Machine-learning estimates, not calculations

crystal; functional; work of separation [J m-2]
PbCl₂(100) [Pnma] on a PbSe(110) [Fm3̄m] substrate; ML-estimated r2SCAN+rVV10; 0.28